## Ca2O8Ti3 [P63mc, No. 186]
ML-DFT (r2SCAN) results
electronic permittivity by r2SCAN: 4.47

## AgPt2Sn [Fm-3m, No. 225]
ML-DFT (r2SCAN) results
plasma frequency: 7.50 eV

## Pt16Rb3Si12Zr2 [I4/m, No. 87]
ML-DFT (r2SCAN) results
shear modulus: 39.4 GPa

## Hf22.9Y5.7Sr4.3Ti2.9O64.3 glass
ML-r2SCAN+rVV10 results
remark: a learned potential made the glass
Young's modulus: 124 GPa

## NaO4PRb2 [P2/m, No. 10]
ML-DFT (r2SCAN) results
electron effective mass: 0.48 electron masses

## Co2Ga3Y3Zn [P-62m, No. 189]
ML-DFT (r2SCAN) results
predicted band gap: 0.00 eV

## a-SiO2/a-HfO2 (oxide layer: 50% Tm + 50% Mg)
ML-DFT (r2SCAN) results
remark: a learned potential made the glass; this method failed a lab check; the HfO2 is largely crystalline
threshold shift: -0.292 V

## Ca5P4V [R-3m, No. 166]
ML-r2SCAN+rVV10 results
remark: without LO-TO splitting
highest zone-center phonon: 325 cm⁻¹

## C13H10AgF3N4O3Se [P-1, No. 2]
ML-r2SCAN+rVV10 results
electron effective mass: 6.1 electron masses

## Pm-3m ZrIr3(100) on Pnma LaYO3(001)
ML-r2SCAN+rVV10 results
remark: this method failed a lab check
work of separation: 2.45 J/m²

## 1L-HfSe2/Pt(100) interface
ML-r2SCAN+rVV10 with HSE06 band edges results
remark: this method failed a lab check
electron barrier: 0.49 eV

## AlEu2Ga3Si4 [P-3m1, No. 164]
ML-DFT (r2SCAN) results
formation energy: -0.39 eV per atom